Estimates for ideal, clean interfaces

I23 Bi12SiO20(100) on Fm-3m Rb2SnCl6(100) | surrogate r2SCAN+rVV10 | work per unit area to separate the interface into two free surfaces 0.33 J m-2